| compound | symmetry | case | functional | remark | result |
|---|---|---|---|---|---|
| HoTe (100) on a BP (110) substrate | - | - | ML-r2SCAN+rVV10 with HSE06 band edges | this method failed a lab check; 4f levels left out | n-SBH 1.32 eV |
| Ru5Pd2 intermetallic | R-3m | neutral vacancy on the ruthenium sublattice (V_Ru), in the ruthenium-rich limit | ML-r²SCAN | - | formation enthalpy 1.67 eV |
| a-As83Sb11Te6 (at.%) | - | - | ML-r2SCAN with HSE06's shift | a learned potential made the glass; this method failed a lab check | predicted Tauc band gap 0.62 eV |
| scandium tungsten oxide (ScWO4) | P-1 | - | ML-DD-r2SCANH with spin-orbit coupling | - | predicted band gap Eg 2.08 eV |